Estimates from a network trained on simulations for known or invented materials (not calculations)

Br<sub>5</sub>Cs<sub>3</sub>Zn [I4/mcm, no. 140]
functional: ML-r2SCAN+rVV10 shifted to the HSE06 gap
Abbe number: 37.0

Al<sub>2</sub>HfMgO<sub>6</sub> [Pmc2<sub>1</sub>, no. 26]
functional: ML-r2SCAN shifted to the HSE06 gap
Abbe number: 60.3

BeGeLaO<sub>9</sub>ScSr<sub>3</sub> [P1, no. 1]
functional: ML-r2SCAN shifted to the HSE06 gap + SOC
Abbe number: 44.2

GaIn<sub>2</sub>O<sub>6</sub>V [Pca2<sub>1</sub>, no. 29]
functional: ML-r2SCAN+U shifted to the HSE06 gap
Abbe number: 21.3

Cl<sub>10</sub>Cs<sub>2</sub>Hg<sub>2</sub>Li<sub>2</sub>Sr [Pca2<sub>1</sub>, no. 29]
functional: ML-r2SCAN+rVV10 shifted to the HSE06 gap
Abbe number: 28.2

AgF<sub>6</sub>GaNa<sub>2</sub> [P2<sub>1</sub>/c, no. 14]
functional: ML-r2SCAN shifted to the HSE06 gap
Abbe number: 70

Ag<sub>2</sub>CaF<sub>6</sub>Ni [P2<sub>1</sub>/c, no. 14]
functional: ML-r2SCAN shifted to the HSE06 gap
Abbe number: 54.7

F<sub>6</sub>MnSn [Fm-3m, no. 225]
functional: ML-r2SCAN shifted to the HSE06 gap
Abbe number: 46.0

RbInPbCl6 [P312]
functional: ML-r2SCAN+rVV10 shifted to the HSE06 gap
Abbe number: 28.9

MgO<sub>6</sub>Se<sub>2</sub> [Amm2, no. 38]
functional: ML-r2SCAN+U shifted to the HSE06 gap
Abbe number: 37.2

Cl<sub>3</sub>H<sub>2</sub>ILa<sub>2</sub> [P3m1, no. 156]
functional: ML-r2SCAN shifted to the HSE06 gap + SOC
Abbe number: 22.9

SrMg2Br6 [P-31m]
functional: ML-r2SCAN+rVV10 shifted to the HSE06 gap
Abbe number: 36.3

Cs<sub>2</sub>HfMo<sub>3</sub>O<sub>12</sub> [C2/c, no. 15]
functional: ML-r2SCAN shifted to the HSE06 gap
Abbe number: 29.1

Eu<sub>2</sub>I<sub>5</sub>Rb [P2<sub>1</sub>/c, no. 14]
functional: ML-r2SCAN+rVV10 shifted to the HSE06 gap
Abbe number: 25.0

Al<sub>4</sub>Cl<sub>4</sub>S<sub>3</sub>Te [P6<sub>3</sub>/m, no. 176]
functional: ML-r2SCAN+rVV10 shifted to the HSE06 gap
Abbe number: 22.9

Rb4ZnO3 [Cc]
functional: ML-r2SCAN shifted to the HSE06 gap
Abbe number: 14.6

Br<sub>8</sub>GeNaSr<sub>3</sub>Ta [P1, no. 1]
functional: ML-r2SCAN+rVV10 shifted to the HSE06 gap
Abbe number: 9.3

CaCdOS [P6<sub>3</sub>mc, no. 186]
functional: ML-r2SCAN shifted to the HSE06 gap
Abbe number: 15.2

C14H16N2Al4 [C2/c]
functional: ML-r2SCAN+rVV10 shifted to the HSE06 gap
Abbe number: 18.7

Mo<sub>2</sub>N<sub>2</sub>O<sub>11</sub> [Pnnm, no. 58]
functional: ML-r2SCAN shifted to the HSE06 gap
Abbe number: 20.8

CsCdRhF6 [Imma]
functional: ML-r2SCAN shifted to the HSE06 gap
Abbe number: 26.9

C<sub>5</sub>H<sub>11</sub>IN<sub>2</sub>OS [P-1, no. 2]
functional: ML-r2SCAN+rVV10 shifted to the HSE06 gap
Abbe number: 27.3

H<sub>2</sub>O<sub>7</sub>P<sub>2</sub>Sr [C2/c, no. 15]
functional: ML-r2SCAN shifted to the HSE06 gap
Abbe number: 87

Ca3Lu6MnSe12S [P-1]
functional: ML-r2SCAN shifted to the HSE06 gap
Abbe number: 12.3

Na<sub>2</sub>Se<sub>7</sub>Ti<sub>3</sub> [P2<sub>1</sub>/m, no. 11]
functional: ML-r2SCAN shifted to the HSE06 gap
Abbe number: 6.6

Cl<sub>8</sub>Li<sub>2</sub>TlV [Cmmm, no. 65]
functional: ML-r2SCAN+U shifted to the HSE06 gap
Abbe number: 10.2

C<sub>4</sub>H<sub>10</sub>LuN<sub>3</sub>O<sub>12</sub> [P-1, no. 2]
functional: ML-r2SCAN+rVV10 shifted to the HSE06 gap
Abbe number: 46.2

Mg<sub>2</sub>OSe [P4/nmm, no. 129]
functional: ML-r2SCAN+rVV10 shifted to the HSE06 gap
Abbe number: 21.2

Ge16H34N6O4S2 [Cm]
functional: ML-r2SCAN+rVV10 shifted to the HSE06 gap
Abbe number: 26.3

C<sub>2</sub>H<sub>9</sub>MnIO<sub>7</sub>V<sub>2</sub> [P-1, no. 2]
functional: ML-r2SCAN+U+rVV10 shifted to the HSE06 gap
Abbe number: 16.3

B<sub>2</sub>CsHO<sub>9</sub>P<sub>2</sub> [P2<sub>1</sub>/c, no. 14]
functional: ML-r2SCAN shifted to the HSE06 gap
Abbe number: 93

BaCr<sub>2</sub>O<sub>11</sub>Te<sub>2</sub> [Cmc2<sub>1</sub>, no. 36]
functional: ML-r2SCAN shifted to the HSE06 gap
Abbe number: 17.0